Calculated results with some random noise added

Calculations on interstitial tin (Sn_i) diffusion in zinc blende BAs (charge state +2) with approximate r2SCAN (remark: r2SCAN's barrier changed by +1.13 eV from the smaller supercell to the larger, so it may not be converged in the cell's size; In r2SCAN the search met a form with two or more host atoms on other elements' sites, 2.9 eV under the path's top) yield a migration barrier (in all three dimensions) of 2.59 eV.
Calculations on interstitial boron (B_i) diffusion in rutile TiO2 (charge state +3) with approximate r2SCAN yield a migration barrier (along [0 0 1]) of 0.37 eV.